Note: every value here is a machine-learned estimate of the named method's result; none was calculated or measured. Some random noise has been added.

In the ML-estimated HSE06 description of Ca on Si's site next to Na on Ge's site in zinc-blende SiGe (F-43m, an ordered alloy), the E_bind (neutral defects, isolated defects minus complex) is about 2.9 eV.
Modelling the vacancy-dopant cluster CAsV in Si (remark: all defects neutral) with ML-estimated HSE06, one finds that the overall binding energy is about 2.4 eV.
According to ML-estimated HSE06, the association energy (positive = bound) for neutral pair from neutral constituents for a Nb–P defect pair (Nb(Ge)–P(Ge)) in α-Ge equals 1.2 eV.
Within ML-estimated HSE06, the binding energy (positive if they attract) (between neutral defects) for the complex formed by a vanadium dopant on a Ge site and W at an interstitial site in zinc-blende Si0.5Ge0.5 (chemically ordered alloy) comes to 2.03 eV.
Here the total binding energy (energy released on assembling the neutral cluster from isolated neutral defects) for a dopant-vacancy complex of composition SP3V in Ge is given by ML-estimated HSE06 as 6.1 eV.
Our ML-estimated HSE06 estimate of the stepwise interstitial binding energy for a vacancy whose nearest neighbours include one As in diamond-cubic Ge (Fd-3m) with the manganese interstitial attached (remark: all defects neutral) is 3.7 eV.
The entry for a nearest-neighbor Hf_i–Zr_Ge pair in Ge records the ML-estimated HSE06 binding energy (positive means attraction) for neutral defects as 1.8 eV.
